Machine-learning estimates, not calculations

Formula	Case	Functional	Pair binding energy (neutral defects, isolated defects minus complex) [eV]
α-quartz silica	complex formed by a Li-on-Si substitution and a Lu-on-Si substitution	ML-HSE06	3.29